Surrogate-model predictions

Compound, Theory, Work of separation [J/m2]
RhSi(100) (P2₁3) on a Co₂FeAl(111) (Fm-3m) substrate, ML-r²SCAN+rVV10, 4